NaSmTe2 is known to have a room-temperature ML-estimated band-gap energy of 1.9 eV.
Thanks — so Y9Zr2Ta3N2O22 has an ML-estimated nanoindentation hardness of 4.99 gigapascals, right?
A: In2Ag2HgPd2Se7 has an ML-estimated stiffness coefficient C11 of 54 GPa.
Here, Ba2In5B5 has an ML-estimated electrical resistivity of 25 microhm-centimetres.